# Surrogate-model predictions for materials that may not exist (not first-principles results)

We ran ML-DFT (r2SCAN) on Zn6Cu16H3Ir3Au8 (space group Pm) and found that its Fermi velocity vF (rms) is 6.9 ×10⁵ m/s.
We ran ML-DFT (r2SCAN) on Cu2CdSiSe3Te (space group Cm) and found that its band center of the strongest IR absorption is 396 1/cm.